Ti2Ru3Al in P4/mmm by ML-DFT-r2SCAN -> Poisson ratio 0.289
BaSe in P63mc, Se on Ba's site by ML-r2SCAN with HSE06 band edges (remark: further charges may be stable) -> transition level below conduction band (0/-1) 1.17 eV
CeBa₂F₈ in Cm, #8 by ML-DFT-r2SCAN -> electron density of states mass 38 m_e
PtCa₃O₅ in R3m, #160 by ML-DFT-r2SCAN -> vibrational free energy (50 K) 60.6 meV/atom
ZnTc₃W₃Zr₃ in P4mm, #99 by ML-DFT-r2SCAN -> cohesive energy 6.42 eV/atom
Mo₂CSb in R3̄m, #166 by ML-DFT-r2SCAN -> resistivity times mean free path along worst axis 20.5 ×10⁻¹⁶ Ω m²
Au₃LaO₆ in C2/m, #12 by ML-DFT-r2SCAN -> electron polaron mass 3.82 m_e
Rh₅Zn₃Al₂Eu₄Nd₆ in Amm2, #38 by ML-DFT-r2SCAN -> volume 24.2 Å³/atom
C₂Zn₃AgN₄ in C2/c, #15 by ML-r2SCAN+rVV10 -> elastic constant (C13) 58 GPa
Ga₄SnRhY₄ in C2/m, #12 by ML-DFT-r2SCAN -> volume 21.9 Å³/atom
HgSrBaSb₂ in Cmc2₁, #36 by ML-r2SCAN+rVV10 -> density 6.47 g/cm³
Zr₇CoGe₄Pd₈ in P4mm, #99 by ML-DFT-r2SCAN -> daylight through a 10 nm film 22.4 %